Calculated results with some random noise added

formula; symmetry; case; functional; remark; result
monoclinic HfO2; -; Zr on the Hf sublattice with Sr at a site normally held by Hf as its nearest neighbour; approximate HSE06; -; binding energy associated with Sr_Hf(-2) + Zr_Hf(0) → Sr_Hf–Zr_Hf(-2) 0.07 eV
alpha-quartz SiO2; -; complex of S substituting for O and a F_i interstitial; approximate HSE06; F_i can rearrange into a lower defect; charge-neutral pair binding energy 1.97 eV
silicon; -; first-neighbour pair formed by the Al_Si substitutional defect and Au on the Si sublattice; approximate HSE06; -; Fermi-level-dependent binding energy at the conduction band's bottom 0.73 eV
wurtzite GaN; P63mc; Al_Ga-Sn_Ga pair; approximate HSE06; -; binding energy (Fermi level at the valence band's top) 0.12 eV
corundum (Al2O3); -; C substituting for O in the first coordination shell of the C-on-O substitution; approximate HSE06; "C_O–C_O(+6) may not be converged; a level of C_O–C_O may be missing"; defect-pair binding energy for C_O(+3) + C_O(+3) → C_O–C_O(+6) -0.29 eV